# Values estimated by a neural network for known or invented materials

V2ScAgS4 [P2/m, no. 10] / ML-HSE06 / predicted minimum direct energy gap: 2.01 eV
ScY3Li10Te10Se2 [Pmmn, no. 59] / ML-HSE06 / predicted minimum direct energy gap: 1.46 eV
CaLiP [Pnma, no. 62] / ML-r²SCAN / predicted minimum direct energy gap: 1.70 eV
CaV2O10P2 [I4/mmm, no. 139] / ML-r2SCAN+U / predicted minimum direct energy gap: 1.72 eV
SrZn3C4O12 [R32, no. 155] / ML-HSE06 / predicted minimum direct energy gap: 6.25 eV
SrCaSn2O6 [Cmcm] / ML-r²SCAN / predicted minimum direct energy gap: 2.96 eV
CaSO4 [C2/m, no. 12] / ML-r2SCAN+U / predicted minimum direct energy gap: 6.65 eV
TlZrSe2Cl [P21/m] / ML-HSE06 / predicted minimum direct energy gap: 1.47 eV
P3O7F [Cmmm] / ML-HSE06 / predicted minimum direct energy gap: 7.45 eV
MnLi2O2F [C2/m, no. 12] / ML-r2SCANh / predicted minimum direct energy gap: 2.99 eV
C12H22N2O3Se [Pc, no. 7] / ML-r2SCAN+rVV10 / predicted minimum direct energy gap: 4.03 eV
HfAs2O7 [P2_12_12_1, no. 19] / ML-HSE06 / predicted minimum direct energy gap: 6.07 eV